Estimated by a model fitted to DFT

Crystal, Method, Remark, Work of separation [J/m²]
I4/mmm MoSi2(101) on P-3m1 BaMg2Sb2(0001), ML-estimated r2SCAN+rVV10, this method failed a lab check: work of separation, 1.5
Pm-3m CoGa(110) grown on Fm-3m SrPo(100), ML-estimated r2SCAN+rVV10, this method failed a lab check: work of separation, 0.8
P63/mmc Lu(10-10) grown on I-42m Cu2CdSnS4(001), ML-estimated r2SCAN+rVV10, this method failed a lab check: work of separation, 3.3
P63/mmc Nd(0001) on R-3m Ca2PI(0001), ML-estimated r2SCAN+rVV10, this method failed a lab check: work of separation, 0.5
Pnma CaZrO3(010) grown on Fd-3m Mg2GeO4(110), ML-estimated r2SCAN+rVV10, -, 1.4
Fm-3m LuS(100) on Cmcm ZrSi(111), ML-estimated r2SCAN+rVV10, -, 1.5
Pm-3m TbZn(110) on P4/mbm Mo3B2(201), ML-estimated r2SCAN+rVV10, -, 3.6
Fm-3m Co2MnSn(110) grown on I-42d CuGaS2(110), ML-estimated r2SCAN+rVV10, this method failed a lab check: work of separation, 1.6
Fd-3m ZrMo2(100) grown on R-3m B6O(01-12), ML-estimated r2SCAN+rVV10, this method failed a lab check: work of separation, 4.4
Pm-3m HoMg(110) grown on F-43m CdTe(110), ML-estimated r2SCAN+rVV10, this method failed a lab check: work of separation, 1.6
P-6m2 ZrTe(10-11) grown on P3121 GaPO4(0001), ML-estimated r2SCAN+rVV10, this method failed a lab check: work of separation, 2.7
Pnma Ru2Si(001) grown on P63mc GaN(11-20), ML-estimated r2SCAN+rVV10, this method failed a lab check: work of separation, 2.2